Estimates, from a fitted model

For each compound: ML-estimated hardness [gigapascals]; ML-estimated Debye temperature θ_D [K]; ML-estimated energy of formation [eV/atom]; ML-estimated melting temperature [K]; ML-estimated bulk modulus [gigapascals]
Mg4C, 2.83, 480, 0.02, 1108, 57
Sb2Pb11, 0.52, 110, -0.03, 533, 39.5
LaGd2NbO7, 7.2, 410, -3.60, 2275, 128
AlC2CaMo2, 6.1, 490, -0.32, 1969, 149
Hf0.58Nb0.42B2, 19.4, 750, -0.96, 3414, 263
NiS0.95Se1.05, 5.5, 340, -0.39, 1085, 84
SrCeCuS3, 2.57, 280, -1.95, 1589, 58
CFeNi, 8.7, 440, 0.06, 1366, 198
Rb2Al2Tl2Se5, 1.01, 140, -1.06, 955, 19.0
CeYGa2Ni3, 5.9, 290, -0.61, 1308, 96
PrBr3O9, 2.49, 250, -0.69, 691, 37.0
Fe3N0.864O0.216, 7.5, 360, -0.16, 1333, 158
Pd1.65Pt1.35, 0.79, 260, -0.02, 1815, 240
CaCoAuCr, 3.18, 230, -0.16, 1275, 85
YMg2C2 (P4/mbm), 5.3, 520, -0.23, 1797, 94
NaBi(HfS3)2, 2.37, 230, -1.33, 1414, 47.9